Predictions of a model fitted to DFT for possibly hypothetical materials (not simulated directly):

Q: What does ML-r2SCAN with HSE06's shift give for melt-quenched amorphous Si0.88Y0.12O0.776N0.776 (remark: a learned potential made the glass; this method failed a lab check)?
A: The estimated Tauc gap is 4.81 eV.

Task: estimate the ML-r2SCAN with HSE06's shift result for amorphous Hf45Zn28Si27 oxide (remark: a learned potential made the glass; this method failed a lab check).
Answer: estimated Tauc gap 5.25 eV

Q: What does ML-r2SCAN with HSE06's shift give for amorphous Pb50Nb44Mg6 oxide (remark: a learned potential made the glass; this method failed a lab check)?
A: The estimated Tauc gap is 3.72 eV.

Q: What does ML-r2SCAN with HSE06's shift give for melt-quenched amorphous 59HfO2–20.5SiO2–10.2In2O3–10.2Al2O3 (mol%) (remark: a learned potential made the glass; this method failed a lab check)?
A: The estimated Tauc gap is 4.87 eV.